Learned estimates of DFT results for known or invented materials:

Ca2AsI (space group R-3m), evaluated at temperature T = 300 K / ML-r2SCAN+rVV10 / lattice thermal conductivity κ_l in the absence of isotopic disorder 2.43 W/m·K
Pb4Sn2As2O13 (space group C2221), temperature: 300 / ML-r²SCAN / direction-averaged phonon thermal conductivity of the isotopically pure crystal at 300 K from the Boltzmann transport equation with r2SCAN 0.90 W/m·K
AsSe (space group P21/c), evaluated at temperature T = 300 K / ML-r2SCAN+rVV10 / lattice thermal conductivity κ_l in the absence of isotopic disorder 0.95 W/m·K
BaZnSi2As4 (space group I-4) / ML-r²SCAN / direction-averaged phonon thermal conductivity of the isotopically pure crystal at 300 K from the Boltzmann transport equation with r2SCAN 1.96 W/m·K
Ba7Th(BO3)6 (space group R-3), temperature: 300 / ML-r²SCAN / direction-averaged phonon thermal conductivity of the isotopically pure crystal at 300 K from the Boltzmann transport equation with r2SCAN 0.76 W/m·K
Ge3ZnNb2O9 (space group P-3m1), evaluated at temperature T = 300 K / ML-r²SCAN / lattice thermal conductivity κ_l in the absence of isotopic disorder 1.73 W/m·K
MgCo(SO4)F (space group P-1), evaluated at temperature T = 300 K / ML-r2SCAN+U / lattice thermal conductivity κ_l in the absence of isotopic disorder 3.17 W/m·K
Sc2TeS2 (space group Immm), temperature: 300 / ML-r2SCAN+rVV10 / direction-averaged phonon thermal conductivity of the isotopically pure crystal at 300 K from the Boltzmann transport equation with r2SCAN 6.7 W/m·K
ZrZnPN (space group P3m1) / ML-r²SCAN / direction-averaged phonon thermal conductivity of the isotopically pure crystal at 300 K from the Boltzmann transport equation with r2SCAN 8.3 W/m·K
Cs3BaBiZrTe3 (space group P21/c), temperature: 300 / ML-r²SCAN / direction-averaged phonon thermal conductivity of the isotopically pure crystal at 300 K from the Boltzmann transport equation with r2SCAN 0.240 W/m·K
BiVO4 (space group Pmc21) / ML-r²SCAN / direction-averaged phonon thermal conductivity of the isotopically pure crystal at 300 K from the Boltzmann transport equation with r2SCAN 1.55 W/m·K
Ba3Fe2F12 (space group P4/mbm), at 300 K / ML-r²SCAN / lattice thermal conductivity κ_l in the absence of isotopic disorder 1.07 W/m·K
Al2SnSe (space group I-42d), at 300 K / ML-r²SCAN / lattice thermal conductivity κ_l in the absence of isotopic disorder 12.8 W/m·K
RaBa3Ce4As8 (space group R-3m) / ML-r2SCAN+rVV10 / direction-averaged phonon thermal conductivity of the isotopically pure crystal at 300 K from the Boltzmann transport equation with r2SCAN 4.5 W/m·K
Be3Zn2As12P6Pd4 (space group P-1), evaluated at temperature T = 300 K / ML-r²SCAN / lattice thermal conductivity κ_l in the absence of isotopic disorder 7.5 W/m·K
RbHg(OCN)3 (space group Pnma), evaluated at temperature T = 300 K / ML-r²SCAN / lattice thermal conductivity κ_l in the absence of isotopic disorder 0.59 W/m·K
Y2OS2 (space group C2/m) / ML-r2SCAN+rVV10 / direction-averaged phonon thermal conductivity of the isotopically pure crystal at 300 K from the Boltzmann transport equation with r2SCAN 5.9 W/m·K
NiGa3As2Se2 (space group P-4m2), evaluated at temperature T = 300 K / ML-r²SCAN / lattice thermal conductivity κ_l in the absence of isotopic disorder 9.7 W/m·K
Ba3WP4 (space group Pbca), temperature: 300 / ML-r²SCAN / direction-averaged phonon thermal conductivity of the isotopically pure crystal at 300 K from the Boltzmann transport equation with r2SCAN 1.35 W/m·K
Ba8SnGe3Te8S8 (space group P21/m), at 300 K / ML-r2SCAN+rVV10 / lattice thermal conductivity κ_l in the absence of isotopic disorder 0.68 W/m·K
KWSbO6 (space group Ima2), temperature: 300 / ML-r²SCAN / direction-averaged phonon thermal conductivity of the isotopically pure crystal at 300 K from the Boltzmann transport equation with r2SCAN 2.03 W/m·K
Rb4CdNi3F12 (space group R-3m), evaluated at temperature T = 300 K / ML-r2SCAN+U / lattice thermal conductivity κ_l in the absence of isotopic disorder 1.77 W/m·K
Mg2RuH6 (space group Fm-3m), temperature: 300 / ML-r2SCAN+rVV10 / direction-averaged phonon thermal conductivity of the isotopically pure crystal at 300 K from the Boltzmann transport equation with r2SCAN 7.8 W/m·K
In4Sb6Se3S12 (space group C2/m), evaluated at temperature T = 300 K / ML-r2SCAN+rVV10 / lattice thermal conductivity κ_l in the absence of isotopic disorder 1.09 W/m·K